Estimated by a model fitted to DFT

Task: estimate the estimated r2SCAN+rVV10 result for P-3m1 Hf2N2S(0001) on Fm-3m PbF2(111).
Answer: work of separation W<sub>sep</sub> 0.9 J/m^2

Q: What does estimated r2SCAN+rVV10 give for Pm-3m MgPd (111) on top of I4<sub>1</sub>/a SrMoO<sub>4</sub> (001) (remark: this method failed a lab check: work of separation)?
A: The work of separation W<sub>sep</sub> is 0.93 J/m^2.

Q: What does estimated r2SCAN+rVV10 give for Be(0001) on B-ended ScB2(0001) (aluminium diboride structure) (remark: this method has passed no lab check, and failed one on pairs that react)?
A: The work of separation W<sub>sep</sub> is 4.43 J/m^2.

Task: estimate the estimated r2SCAN+rVV10 result for Pm-3m Cu3Au(110) on P63/mmc MoTe2(0001) (remark: this method failed a lab check: work of separation).
Answer: work of separation W<sub>sep</sub> 1.03 J/m^2